Estimates, from a fitted model

Columns: ML-estimated Young's modulus [gigapascals]; ML-estimated thermal conductivity λ [W/m·K]; ML-estimated melting point [K]; ML-estimated Debye temperature [kelvin]; ML-estimated average atomic volume [Å³/atom]
Ta0.4Fe0.6: 270 7.7 1982 389 13.54
HfNbTaYVC5: 400 12.5 2872 564 11.91
Li6K3Ta3N8: 80 2.94 1226 357 13.98
GaAu3B2: 110 24.9 999 220 13.96
Ho3VO7: 180 1.38 2043 419 12.85
Nb3AgP: 210 10.4 1811 316 16.56
IVN0.985: 60 4.81 1260 233 20.2
Sm2Hf2O7: 240 1.96 2625 459 13.51
Pr0.75Mn7.25O12: 170 3.93 1785 530 10.33
Zr0.66Nb0.34C: 450 26.5 3410 716 12.31
Sc2Ge2O7: 190 7.2 1873 564 12.13
NbBi2AsO8: 110 1.46 1312 313 13.76
HfNbVTiFeO5 [Fm-3m]: 210 2.85 2003 437 11.46
Eu(KO)3: 52 2.43 1338 279 20.2
RhB2: 300 49.4 1771 593 8.92
Zr2.15Ni2Sn0.85: 180 12.2 1676 349 17.10
Mo5Si0.2Ge0.8B2: 360 20.5 2387 486 12.67
AsBaFe2Sb: 90 2.04 1478 268 22.2
Ti2Ta3C4P: 410 18.8 2963 543 11.71
Hf0.5Zr0.5C0.964: 420 34.6 3780 618 12.91
AlGeTi2: 170 21.6 1794 471 16.14
Nb2Ge0.4As0.6C: 290 22.2 2396 486 14.02
Ta0.04Nb0.96C: 480 59 3732 773 11.02
TiTa2: 110 15.5 2230 210 18.02